Crystal & Symmetry & Case & Theory & Remark & Result \\
\hline
NbZrN2(001) slab & P4/mmm & - & ML-LDA & - & surface energy per unit area 1.70 J/m2 \\
AgBi3O2(PO4)2 & P1 & interstitial Ag & ML-HSE06 & further charges may be stable & (+/0) thermodynamic transition level above the valence band edge 2.48 eV \\
RbSrCO3F & I-42m & - & ML-r2SCAN & without LO-TO splitting & highest phonon wavenumber at q = 0 (without LO–TO splitting) 1423 cm^-1 \\
Ti2HgCaO6 & R3 & neutral oxygen vacancy (V(O)), O-rich & ML-r2SCAN & - & formation energy E_f 3.04 eV \\
GaLaOS2 & Pca21 & - & ML-r2SCAN & - & average electron effective mass 1.08 m0 \\
BiCa3N(10-10) slab & P63/mmc & from the bulk band edges & ML-HSE06 & - & ionization energy 3.65 eV \\
BeY2S4 & Fd-3m & - & ML-r²SCAN and r²SCAN+rVV10 & - & ε(0) 14.4 \\
CuMgTh(20-21) slab & P-62m & - & ML-r2SCAN & - & E_vac − EF 3.36 eV \\
glassy Mg0.43Si0.37Ta0.2O0.906N0.509 & - & - & ML-r2SCAN & a learned potential made the glass & predicted E_gap (incl. tail states) 2.90 eV \\
ThCr2Si2-type Ir2NdSi2 & - & - & ML-r2SCAN & - & K0 175 GPa \\
GdSbSe3 & R3m & - & ML-r2SCAN & - & modulus of rigidity 15.2 GPa \\
BiBe on amorphous Al2O3 & - & - & ML-r2SCAN & a learned potential made the glass; this method failed a lab check & effective work function (EWF) 3.87 eV \\
Pm2O2Se & P21/c & - & ML-GW (G₀W₀@r²SCAN) & 4f levels left out & predicted band-gap energy 4.04 eV \\
N-terminated MoN(11−20) (δ-MoN structure)/Ta(110) interface & - & - & ML-r²SCAN+rVV10 & this method failed a lab check & work of separation 4.47 J/m2 \\
Li7AcMgGeO8 & P21/m & - & ML-r2SCAN & - & K0 93 GPa \\
VZn2N3 & Cmc21 & - & ML-r2SCAN & - & ε∞ (r2SCAN) 8.3 \\